formula & symmetry & system & theory & remark & result \\
\hline
amorphous Ge50Al32La13Sr5 oxide & - & - & ML-r²SCAN & a learned potential made the glass & per-atom formation energy -2.69 eV per atom \\
TiFeCuGeO$_{6}$ & Cm & - & ML-r2SCAN+U+rVV10 & - & formation energy per atom -2.01 eV per atom \\
PbZn(BO3)2 & P21/c & (110) surface & ML-r²SCAN & - & ionization energy 7.28 eV \\
non-crystalline Ti$_{0.49}$Ge$_{0.44}$Y$_{0.07}$O$_{1.96}$ & - & - & ML-r²SCAN & a learned potential made the glass & per-atom formation energy -2.61 eV per atom \\
MoCu$_{3}$O$_{6}$ (100) surface & Pa-3 & - & ML-r²SCAN & - & ionization energy 6.41 eV \\
non-crystalline Al$_{0.72}$Y$_{0.15}$La$_{0.13}$O$_{x}$ & - & - & ML-r²SCAN & a learned potential made the glass & dielectric constant κ (static) 12.2 \\
a-La$_{0.7}$Si$_{0.3}$ON$_{0.43}$/GaN & - & - & ML-r2SCAN with hybrid band edges & a learned potential made the glass; this method failed a lab check & electron barrier height 1.51 eV \\
Pd$_{2}$Zr$_{2}$P$_{3}$ (31-1) surface & C2/m & - & an ML model of the study of adsorption in HSE06 (starting from r2SCAN's structures) & - & hybrid-DFT (HSE06) adsorption energy for *H -0.20 eV \\